Estimated by a model fitted to DFT

Calculations on Ge occupying one Si site and the Cl_Si substitutional defect side by side in silicon with ML-estimated HSE06 yield a binding energy (positive if they attract) (Cl_Si(+3) + Ge_Si(0) → Cl_Si–Ge_Si(+3)) of 0.14 eV.

Calculations on a nearest-neighbor pair of a Ti atom occupying a Ga site and O in place of one N atom in hexagonal GaN with ML-predicted HSE06 yield a binding energy (Fermi level at the valence band's top) of -0.59 eV.

With surrogate HSE06, we obtain for the first-neighbour pair formed by Ta substituting for Zn and the Zr_Zn substitutional defect in crystalline InGaZnO4, with Ga and Zn ordered in rows an energy lowering upon pairing, Ta_Zn(+1) + Zr_Zn(+2) + e⁻ → Ta_Zn–Zr_Zn(+2) of -0.23 eV.

Calculations on a nearest-neighbor pair of an extra, interstitial O atom and a F atom occupying an As site in zinc-blende GaAs (space group F-43m) with estimated HSE06 yield a binding energy for E_F pinned at mid-gap of 0.82 eV.

With ML-estimated HSE06, we obtain for a single Ti atom replacing Hf directly beside the H_i defect in ferroelectric orthorhombic HfO2 a stabilization energy of the pair in Ti_Hf(-1) + H_i(+1) → Ti_Hf–H_i(0) of 0.5 eV.

With estimated HSE06, we obtain for the first-neighbour pair formed by one Ba atom in place of a host Si atom and substitutional Ga on the Si site in orthorhombic Si2N2O a binding energy (positive if they attract) (Ba_Si(-2) + Ga_Si(-1) → Ba_Si–Ga_Si(-3)) of -1.32 eV.

With estimated HSE06, we obtain for Na on Ge's site next to S on O's site in quartz-type GeO2 a binding energy in the neutral charge state of 3.88 eV.

With surrogate HSE06, we obtain for the first-neighbour pair formed by a single W atom replacing C and the F interstitial in diamond (C) a binding energy at E_F = the conduction band's bottom of 0.91 eV.